Values estimated by a neural network for possibly hypothetical materials (not simulated directly).

We ran an ML model of a learned potential on melt-quenched amorphous Si27.9Sc4.8Y1.7O65.6 and found that its density is 2.46 g/cm³.